Rough figures, taken from calculations and perturbed at random.

Density functional theory with approximate DFT-r2SCAN puts the energy of the highest-lying transition state in which the impurity atom moves for diffusion of oxygen-site carbon via oxygen vacancies in corundum alumina (#167, doubly negative) (remark: At the highest saddle the closed shell isn't the lowest electronic state) at about 3.92 eV.
Here the energy of the highest-lying transition state in which the impurity atom moves for diffusion of germanium-site scandium via germanium vacancies in rutile germanium dioxide (#136, net charge -5) (remark: The guest and the vacancy have formal charges of one sign, so they may repel, and be kept together only by the definition) is given by approximate DFT-HSE06 as about 3.1 eV.
For Ca migration by the vacancy mechanism in MgO (Fm-3m, rock-salt, on Mg's site, paired with a vacancy of Mg, charge -2), the energy of the highest-lying transition state in which the impurity atom moves expected from approximate DFT-r2SCAN is 2.57 eV.
We report the approximate DFT-r2SCAN energy of the highest-lying transition state in which the impurity atom moves for Ge migration by the vacancy mechanism in GaN (P63mc, wurtzite, on Ga's site, paired with a vacancy of Ga, charge -2) as 2.72 eV.
Using approximate DFT-r2SCAN, we find that the energy of the highest-lying transition state in which the impurity atom moves for As migration by the vacancy mechanism in C (Fd-3m, diamond-cubic, on C's site, paired with a vacancy of C, charge -1) (remark: r2SCAN's barrier changed by -0.77 eV from the smaller supercell to the larger, so it may not be converged in the cell's size) is about 8.56 eV.
As for diffusion of zinc-site lithium via zinc vacancies in zinc-blende ZnS (#216, triply negative) (remark: The guest and the vacancy have formal charges of one sign, so they may repel, and be kept together only by the definition), the energy of the highest-lying transition state in which the impurity atom moves with approximate DFT-HSE06 comes out at 1.1 eV.
Within approximate DFT-r2SCAN, the energy of the highest-lying transition state in which the impurity atom moves for diffusion of ruthenium-site cobalt via ruthenium vacancies in hcp ruthenium (#194) comes to about 1.49 eV.
